Estimated by a model fitted to DFT

1. trinickel boride (010) on a cubic tantalum nitride (100) substrate: ML-r2SCAN+rVV10 ideal work of separation (W$_{sep}$) 3.9 J m⁻²
2. TaNi$_{3}$(100) on a Pd$_{5}$B$_{2}$(100) substrate: ML-r2SCAN+rVV10 ideal work of separation (W$_{sep}$) 3.7 J m⁻²
3. P63/mmc NiAs(10-10) on Pbcm CaNb2O4(010): ML-r2SCAN+rVV10 (remark: this method failed a lab check: work of separation) ideal work of separation (W$_{sep}$) 1.4 J m⁻²
4. zinc chromite (100) on a KDyS$_{2}$(10-14) substrate: ML-r2SCAN+rVV10 ideal work of separation (W$_{sep}$) 1.3 J m⁻²